Estimates for ideal, clean interfaces

Q: What does surrogate r2SCAN+rVV10 give for cubic Rb2S(110) on a trigonal Ho2O2Se(01-11) substrate?
A: The interface separation energy is 0.48 J/m².

Task: estimate the surrogate r2SCAN+rVV10 result for rhombohedral Ba3As2O8(0001) on a cubic NaBr(100) substrate.
Answer: interface separation energy 0.31 J/m²

Q: What does surrogate r2SCAN+rVV10 give for cubic YIr2(111) on a tetragonal Ca4As2O(101) substrate (remark: this method failed a lab check: work of separation)?
A: The interface separation energy is 1.94 J/m².

Q: What does surrogate r2SCAN+rVV10 give for rhombohedral B6As(01-12) on a trigonal CaMg2Bi2(0001) substrate?
A: The interface separation energy is 1.19 J/m².

Q: What does surrogate r2SCAN+rVV10 give for cubic ZnGa2O4(111) on a hexagonal MoTe2(0001) substrate?
A: The interface separation energy is 0.63 J/m².

Task: estimate the surrogate r2SCAN+rVV10 result for L-Mg2NF(001) on a hexagonal Al5C3N(0001) substrate.
Answer: interface separation energy 1.18 J/m²

Task: estimate the surrogate r2SCAN+rVV10 result for CuPd(110) on Si2N2O(110) (sinoite structure) (remark: this method failed its lab check).
Answer: work of interfacial separation per unit area 1.88 J/m²

Task: estimate the surrogate r2SCAN+rVV10 result for tetragonal NbAs(001) on a TaN(10-10) [P-62m] substrate.
Answer: interface separation energy 4.19 J/m²

Task: estimate the surrogate r2SCAN+rVV10 result for P63/mcm Nb5N6(0001) on P-3m1 Pr2O2S(0001) (remark: this method failed a lab check: work of separation).
Answer: interface separation energy 1.45 J/m²

Task: estimate the surrogate r2SCAN+rVV10 result for rock-salt InTe(100) on a C49 ZrSi2(021) substrate.
Answer: interface separation energy 0.86 J/m²

Q: What does surrogate r2SCAN+rVV10 give for tetragonal BaNb4O6(001) on a cubic HfC(100) substrate?
A: The interface separation energy is 1.22 J/m².

Task: estimate the surrogate r2SCAN+rVV10 result for Pnma SrZrO3(001) on Fd-3m ZnGa2O4(110).
Answer: interface separation energy 2.64 J/m²

Q: What does surrogate r2SCAN+rVV10 give for orthorhombic perovskite NaMgF3(010) on a matlockite-type PbBrF(001) substrate?
A: The interface separation energy is 0.23 J/m².

Task: estimate the surrogate r2SCAN+rVV10 result for orthorhombic NiGe(101) on a fcc Ac(100) substrate.
Answer: interface separation energy 2.7 J/m²

Q: What does surrogate r2SCAN+rVV10 give for tetragonal Cr5B3(101) on a rock-salt LiF(100) substrate (remark: this method failed a lab check: work of separation)?
A: The interface separation energy is 0.65 J/m².

Q: What does surrogate r2SCAN+rVV10 give for Al(001) on Al-ended Ti2AlC(0001) (211 MAX structure) (remark: this method has passed no lab check, and failed one on pairs that react)?
A: The work of interfacial separation per unit area is 2.19 J/m².

Q: What does surrogate r2SCAN+rVV10 give for rhombohedral CaUO4(01-12) on a cubic MgS(100) substrate?
A: The interface separation energy is 0.6 J/m².

Q: What does surrogate r2SCAN+rVV10 give for Cmcm BaZnOS(011) on Pnma BaSi2O5(100)?
A: The interface separation energy is 0.71 J/m².

Task: estimate the surrogate r2SCAN+rVV10 result for CsCl-type SmRh(100) on a cubic KMgF3(100) substrate (remark: this method failed a lab check: work of separation).
Answer: interface separation energy 0.92 J/m²

Q: What does surrogate r2SCAN+rVV10 give for cubic BaSnO3(110) on an orthorhombic Sb2Se3(100) substrate?
A: The interface separation energy is 0.7 J/m².

Task: estimate the surrogate r2SCAN+rVV10 result for Im-3m Fe(110) on Fm-3m Na2S(111) (remark: this method failed a lab check: work of separation).
Answer: interface separation energy 0.42 J/m²

Q: What does surrogate r2SCAN+rVV10 give for orthorhombic KO(110) on a cubic Ag2O(110) substrate?
A: The interface separation energy is 1.14 J/m².

Q: What does surrogate r2SCAN+rVV10 give for hexagonal Pd2Si(11-21) on a monoclinic Pt3Si(110) substrate?
A: The interface separation energy is 3.16 J/m².

Task: estimate the surrogate r2SCAN+rVV10 result for monoclinic TiS3(001) on a grossite CaAl4O7(110) substrate.
Answer: interface separation energy 0.43 J/m²

Q: What does surrogate r2SCAN+rVV10 give for orthorhombic SrNbO3(010) on a tetragonal HfSiS(001) substrate?
A: The interface separation energy is 1.2 J/m².

Task: estimate the surrogate r2SCAN+rVV10 result for hexagonal AuSn(10-10) on an α2-Ti3Al(20-21) substrate.
Answer: interface separation energy 2.75 J/m²

Q: What does surrogate r2SCAN+rVV10 give for tetragonal Bi2O2Se(112) on a cubic AgBr(111) substrate?
A: The interface separation energy is 0.71 J/m².

Q: What does surrogate r2SCAN+rVV10 give for hexagonal Tb(0001) on an orthorhombic CaTi2O4(021) substrate?
A: The interface separation energy is 3.21 J/m².

Task: estimate the surrogate r2SCAN+rVV10 result for Pm-3m KZnF3(110) on P21/c Ba3As14(010).
Answer: interface separation energy 0.68 J/m²

Q: What does surrogate r2SCAN+rVV10 give for AuCu3-type TmIn3(110) on a cubic LaMg2(100) substrate?
A: The interface separation energy is 2.11 J/m².

Task: estimate the surrogate r2SCAN+rVV10 result for tetragonal W5Si3(110) on a fcc Ni(110) substrate.
Answer: interface separation energy 5.26 J/m²

Q: What does surrogate r2SCAN+rVV10 give for P63/mmc Ti2GaC(0001) on P63mc CdS(0001)B (remark: this method failed a lab check: work of separation)?
A: The interface separation energy is 3.79 J/m².